ML estimates for materials that may not exist.

When the (150) surface of Ni2As (Cmc2_1) is calculated with an ML model of the study of adsorption in HSE06+D4 (starting from r2SCAN's structures), the adsorption energy ΔE_H calculated with HSE06+D4 is -0.8 eV.

When the (0001) surface of LaVZn6Ir2Pt5 (P-3m1) is calculated with ML-DFT (r2SCAN), the work function Φ is 3.2 eV.

We ran ML-DFT (r2SCAN) on the dilute limit of Mo doping in Rh and found that its solution energy relative to the elemental solute is -1.0 eV.

We ran ML-r2SCAN+U and HSE06 on SrLa2Cr2TeO9 (Cmmm) and found that its static dielectric constant is 25.

We ran ML-DFT (r2SCAN) on a dilute Ir solute in Pd (I4/mmm) and found that its solution energy relative to the elemental solute is 0.4 eV.

We ran ML-hybrid DFT (HSE06) on HgInTeS (I2_12_12_1) and found that its enthalpy of formation is -0.4 eV atom⁻¹.

We ran ML-hybrid DFT (HSE06) on SnAlF6 (P-1) and found that its predicted Eg is 3.7 eV.

We ran ML-r2SCAN+U+rVV10 on TaNbO5 (Cc) (remark: without LO-TO splitting) and found that its highest optical phonon frequency at Γ is 957 cm-1.